Machine-learning estimates, not calculations

Compound, Functional, Work of separation (WoS) [J/m²]
orthorhombic AlTaO₄(010)/orthorhombic ThSe₂(100), estimated r²SCAN+rVV10, 0.36